Machine-learning estimates, not calculations

Formula; Method; Remark; Work of separation (WoS) [J/m²]
Pnnm CrB4(001) on Pm-3m ScRh3(111); estimated r²SCAN+rVV10; -; 4.92
P6_3/mcm Zr5Ge3 (10-10)/P-4m2 AlInAs2 (112) [zincblende (110)] junction; estimated r²SCAN+rVV10; this method failed a lab check: work of separation; 2.45